Estimates for ideal, clean interfaces

| compound | functional | remark | ideal work of separation [J m⁻²] |
|---|---|---|---|
| WB(112) [I4_1/amd] on V(100) [Im-3m] | ML-r2SCAN+rVV10 | - | 5.32 |
| HgCdTe2(100) [P-4m2] [zincblende (110)] on SrTiN2(001) [P4/nmm] | ML-r2SCAN+rVV10 | - | 0.5 |
| I4/mcm W2B(101) on I4/mmm In(001) | ML-r2SCAN+rVV10 | - | 2.79 |
| P63/mmc CuS(0001) on Fm-3m Ir(110) | ML-r2SCAN+rVV10 | - | 2.88 |
| Hf(10-11) [P6_3/mmc] on CaSnO3(0001) [R-3] | ML-r2SCAN+rVV10 | this method failed a lab check: work of separation | 1.89 |
| MoSi2(110) [I4/mmm] on YRh2(100) [Fd-3m] | ML-r2SCAN+rVV10 | - | 3.56 |
| Im-3m Fe(111) on Fm-3m Co2FeAl(111) | ML-r2SCAN+rVV10 | - | 6.04 |
| Pt2Si3(0001) [P6_3/mmc] on AlN(10-10) [P6_3mc] | ML-r2SCAN+rVV10 | this method failed a lab check: work of separation | 2.21 |
| Bi2Al4O9(001) [Pbam] on La2O2Te(102) [I4/mmm] | ML-r2SCAN+rVV10 | - | 0.77 |
| Pd(001) on Mg-ended KMgF3(001) (cubic perovskite structure) | ML-r2SCAN+rVV10 | this method failed a lab check: a work of adhesion's change between two substrates | 0.61 |
| Ti2GaN(0001) [P6_3/mmc] on YCu5(10-10) [P6/mmm] | ML-r2SCAN+rVV10 | - | 3.66 |
| MnPt(001) [P4/mmm] on BaTiO3(100) [P4mm] | ML-r2SCAN+rVV10 | this method failed a lab check: work of separation | 2.46 |
| BaNbO3(100) [Pm-3m] on WSe2(0001) [P6_3/mmc] | ML-r2SCAN+rVV10 | this method failed a lab check: work of separation | 1.05 |
| PtGe(101) [Pnma] on ZrSi2(021) [Cmcm] | ML-r2SCAN+rVV10 | - | 2.68 |
| Fd-3m TiW(100) [bcc (100)] on P6/mmm LaZn5(0001) | ML-r2SCAN+rVV10 | - | 3.36 |
| La10Si8O3(10-10) [P6/mmm] on GaF3(01-12) [R-3c] | ML-r2SCAN+rVV10 | this method failed a lab check: work of separation | 1.72 |